compound	functional	remark	unrelaxed work of separation [J/m2]
a-HfO2 with a crystalline ScVN2 metal gate, interfacial oxygen 7 nm⁻²	ML-r²SCAN	a learned potential made the glass	3.7